Machine-learning estimates for materials that may not exist

crystal, symmetry, case, theory, remark, result
Al0.8125In0.1875As/Ga0.3125In0.6875P on a (001) GaAs substrate, -, -, ML-HSE06 with spin–orbit coupling, this method failed a lab check, hole barrier from the first layer into the second 0.05 eV
cubic MgAg(100)/tetragonal BaSrTi2O6(110) [perovskite (100)], -, -, ML-r²SCAN+rVV10 with HSE06 band edges, this method failed a lab check, electron barrier 0.05 eV
triclinic SnV3O8, P1, -, ML-r²SCAN+U and HSE06, -, electronic permittivity 5.89
Hg0.625Cd0.375Te/Cd0.3125Mg0.6875Te on MgS0.125Te0.875(001), -, -, ML-HSE06 with spin–orbit coupling, this method failed a lab check, hole barrier from the first layer into the second 0.79 eV
cubic GeS2, I-43m, "antimony dopant on a germanium site (Sb(Ge)), under the most favorable growth conditions for the defect", ML-r²SCAN with HSE06 band edges, further charges may be stable, formation energy with Fermi level in mid gap 1.23 eV
a-Si0.67Ta0.21Sc0.12O1.24N0.53, -, -, ML-r²SCAN, a learned potential made the glass, formation energy -2.35 eV/atom
MoPb/amorphous ZrO2 interface, -, -, ML-r²SCAN, a learned potential made the glass, unrelaxed work of separation 0.34 J/m²
triclinic C18H15Cl2N3O2, P-1, -, ML-r²SCAN+rVV10, -, energy of formation -0.11 eV per atom
monoclinic Hf3CoIn, P2_1/m, -, ML-r²SCAN, -, plasma frequency 2.22 eV
a-La29Si6Sb19Te46 (at.%), -, -, ML-r²SCAN with HSE06's shift, a learned potential made the glass; this method failed a lab check, predicted Tauc gap 1.35 eV
tetragonal Ba4Zr3TiO12, I4mm, "barium diffusing interstitially, ion charge: 2, path: the easiest", ML-r²SCAN on a learned potential's paths, -, migration barrier 0.16 eV
orthorhombic NbW2CoB3, Cmcm, (010) slab, ML-r²SCAN, -, surface energy 3.60 J/m²
Ag2CuPO4, P21, -, ML-HSE06, -, predicted band gap 1.67 eV
monoclinic SnBeICl, Cc, -, ML-HSEsol, -, electronic permittivity 5.85
"a-HfO2–PbO (68 mol% HfO2, 32 mol% PbO)", -, -, ML-r²SCAN with HSE06's shift, a learned potential made the glass; this method failed a lab check, predicted Tauc gap 3.63 eV
monoclinic GaC3N3Se3, C2/c, -, ML-r²SCAN+rVV10, -, hole mass 3.9 m_e
Ba3Ac6U2Ni6Au18, Cmmm, -, ML-r²SCAN, -, plasma frequency 2.38 eV
tetragonal Ag2MgGeS4, I-4, "sodium dopant on a magnesium site (Na(Mg)), under the most favorable growth conditions for the defect", ML-r²SCAN with HSE06 band edges, further charges may be stable, formation energy with Fermi level in mid gap 0.29 eV
tetragonal Ba4As2Te, I-42d, -, ML-HSE06, -, electronic permittivity 7.58
monoclinic LiHgO, C2/m, -, ML-HSE06, -, energy of formation -1.00 eV per atom
orthorhombic CoNiP2, Pmc2_1, -, ML-r²SCAN, -, resistivity at 300 K 33.5 μΩ cm
β-Al0.75In0.5Ga0.75O3/β-AlGa0.75In0.25O3 on a (010) β-Al1.5Ga0.5O3 substrate, -, -, an ML model of a dielectric-dependent hybrid with spin–orbit coupling, this method failed a lab check, electron barrier from the first layer into the second 0.79 eV
hexagonal ScTaPd6, P6_3/mmc, (0001) slab, ML-r²SCAN, -, surface energy 1.75 J/m²
triclinic Sr3Li4Sb4Pb, P1, -, ML-r²SCAN+rVV10, -, shear modulus 25.8 GPa
CdSe0.6875S0.3125/Mg0.1875Cd0.8125Se on a (001) GaSb substrate, -, -, ML-HSE06 with spin–orbit coupling, this method failed a lab check, hole barrier from the first layer into the second 0.03 eV
zircon TbVO4, -, -, "ML-r²SCAN, quasi-harmonic to first order", -, mean linear thermal expansion at 300 K by r2SCAN 3.5 10⁻⁶/K
β-Al1.5In0.25Ga0.25O3/β-AlGa0.5In0.5O3 on a (001) β-AlIn0.25Ga0.75O3 substrate, -, -, an ML model of a dielectric-dependent hybrid with spin–orbit coupling, this method failed a lab check, electron barrier from the first layer into the second -0.77 eV
"a-SiO2–TiO2–Al2O3 (59.8 mol% SiO2, 31.5 mol% TiO2, 8.7 mol% Al2O3)", -, -, ML-HSE06, a learned potential made the glass, predicted gap with tail states 4.50 eV
amorphous Na76O14Al10 oxide, -, -, ML-r²SCAN with HSE06's shift, a learned potential made the glass; this method failed a lab check, predicted Tauc gap 3.47 eV
tetragonal Ga2AsP(100) [zincblende (110)] on a tetragonal Bi2O2Se(103) substrate, -, -, ML-r²SCAN+rVV10 with HSE06 band edges, -, valence offset (film less substrate) 0.78 eV
solid solution of calcium in copper at a temperature of 650 K, -, -, ML-r²SCAN, -, free energy of segregation to grain boundaries -1.36 eV
tetragonal FrK2CrO4, I-42m, -, ML-r²SCAN+U and HSE06, -, electronic permittivity 2.83